Surrogate-model predictions

crystal	method	work of separation W_sep [J/m^2]
Ta(110) deposited on Zr2InN(10-10)	ML-predicted r2SCAN+rVV10	2.1
Na4OI2(001) deposited on RuSb2(110)	ML-predicted r2SCAN+rVV10	0.25